Estimates, from a fitted model

ML-estimated Debye temperature [kelvins]
manganese iridium arsenide MnIrAs: 276
tantalum cesium sulfide TaCsS2: 218
Yb0.4La0.6AgGe: 253
copper indium sulfide Cu12In4S13: 253
Mn0.96Al1.04: 543
LaP2Si2: 393
HoB2Pt: 386
TiPRh: 493
ZnSbS: 254
strontium rubidium silicide Sr2Rb2Si: 132
Dy-Cd-Cu compound DyCdCu4: 279
Cs0.75Rb0.25C2O4NH6S2: 225
Sr-Rh compound SrRh3: 261
Nb2AsB0.55C0.45: 497
Mn-Pb compound Mn2Pb: 194
Mo-Fe compound Mo0.88Fe0.12: 440